## BeF6Te (P21/c)
ML-HSE06 results
predicted band gap: 6.79 eV

## Ba3NaP (C2/m)
ML-HSE06 results
predicted band gap: 0.00 eV

## SrSbF5 (Cmcm)
ML-G0W0 with spin-orbit coupling results
predicted band gap: 7.98 eV

## Cd2Nb2O7 (Fd-3m)
ML-DD-r2SCANH with spin-orbit coupling results
predicted band gap: 3.79 eV

## Sr2GaBi2SbSe8 (P-1)
ML-HSE06 results
predicted band gap: 1.70 eV

## Cr3O7V2 (Imma)
ML-HSE06 results
predicted band gap: 2.15 eV

## LiO6Sc2Ta (R3)
ML-HSE06 results
predicted band gap: 5.97 eV

## Ba4Mg3 (R-3m)
ML-HSE06 results
predicted band gap: 0.00 eV

## GdKSnTe6 (P4/nnc)
ML-HSE06 results
predicted band gap: 0.59 eV

## Ce2Ru2Sn (C2/c)
ML-HSE06 results
predicted band gap: 0.00 eV

## O6SnTaYb2 (C2/m)
ML-HSE06 results
predicted band gap: 0.06 eV

## Cl4CsKMg (P21/m)
ML-HSE06 results
predicted band gap: 6.35 eV

## Ho5In2Os2 (Cmce)
ML-HSE06 results
remark: 4f levels left out
predicted band gap: 0.00 eV

## Bi2O9Zn6 (Pmn21)
ML-HSE06 results
predicted band gap: 3.03 eV

## Mo7N16Os (Pm)
ML-HSE06 results
predicted band gap: 0.06 eV

## OsPSn (Cmcm)
ML-HSE06 results
predicted band gap: 0.00 eV

## Ba2Mg2N2S (Aem2)
ML-HSE06 results
predicted band gap: 2.04 eV

## Cu12O36Se5W3 (Pm)
ML-HSE06 results
predicted band gap: 3.31 eV

## Nb4O11Sr (P6322)
ML-G0W0 with spin-orbit coupling results
predicted band gap: 4.33 eV

## F5MoOTl2 (I4mm)
ML-HSE06 results
predicted band gap: 3.30 eV

## CuNa3O12Sb2Ta2 (P42/n)
ML-HSE06 results
predicted band gap: 1.57 eV

## C9ClIMg10N18 (P2/m)
ML-HSE06 results
predicted band gap: 4.23 eV

## K4Li5Mn7Cl24 (Cmmm)
ML-HSE06 results
predicted band gap: 3.53 eV

## RaBe2F6 (P-31m)
ML-HSE06 results
predicted band gap: 9.55 eV